compound  symmetry  functional  remark  result
BaPdIn3  P4/nmm  ML-r2SCAN meta-GGA  -  shear modulus 19.0 GPa
V2AlC(0001) (P6_3/mmc)/InAs(110) (F-43m) stack  -  ML-r²SCAN+rVV10  this method failed a lab check  work of separation 2.85 J/m²